Cs4BiSb3 (P21)
functional: ML-r2SCAN+rVV10 and r2SCAN
magnitude of the hydrostatic piezoelectric coefficient dh: 2.02 pC/N